Machine-learning estimates, not calculations

α-Al2O3 [R-3c], Mn on Al's site next to interstitial Cr
functional: ML-predicted HSE06
remark: shallow levels aren't counted
transition level above valence band (+3/+2): 1.23 eV

m-ZrO2, beryllium–oxygen defect pair (Be_Zr–O_i)
functional: surrogate HSE06
remark: shallow levels aren't counted
transition level above valence band (+1/0): 1.09 eV

monoclinic HfO2 [P21/c], Br on O's site next to Re on Hf's site
functional: surrogate HSE06
remark: shallow levels aren't counted
transition level above valence band (+3/+2): 2.26 eV

ordered Hf0.5Zr0.5O2 [Pc], aluminum–tungsten defect pair (Al_Hf–W_Hf), an ordered alloy
functional: estimated HSE06
remark: shallow levels aren't counted
transition level above valence band (-4/-5): 5.39 eV